Output of a DFT surrogate (not first-principles results):

When MgHg4Te5 (space group I-4m2) is calculated with ML-r²SCANh, the predicted bandgap energy is 0.5 eV.
We ran ML-r²SCAN on Y2PdGe3 (space group Cm) and found that its predicted bandgap energy is 0.0 eV.
We ran ML-r²SCAN on Fe12Al16Mn3Ti (space group P4/mmm, #123) and found that its predicted bandgap energy is 0.0 eV.
We ran ML-r²SCAN+rVV10 on NiNb2S5 (space group C2/m, #12) and found that its predicted bandgap energy is 0.0 eV.
When GaPt15Cr4 (space group P4/mmm, #123) is calculated with ML-r²SCAN, the predicted bandgap energy is 0.0 eV.
We ran ML-r²SCAN on La8Si8Ag3Ge (space group C2/m, #12) and found that its predicted bandgap energy is 0.0 eV.
We ran ML-r²SCAN+U on Y8Ni3AuF32 (space group C2/m) and found that its predicted bandgap energy is 1.3 eV.
We ran ML-r²SCAN on Mn2TaB4 (space group Immm, #71) and found that its predicted bandgap energy is 0.0 eV.
We ran ML-r²SCAN on Pd7Mg (space group Fm-3m, #225) and found that its predicted bandgap energy is 0.0 eV.
When Rh3Ga28Mg6C3 (space group R-3m, #166) is calculated with ML-r²SCAN, the predicted bandgap energy is 0.0 eV.
When AlCuCe2 (space group Cm, #8) is calculated with ML-r²SCAN, the predicted bandgap energy is 0.0 eV.
We ran ML-r²SCAN+rVV10 on ordered Ge0.5Sn0.5P (space group R3m, #160) and found that its predicted bandgap energy is 0.0 eV.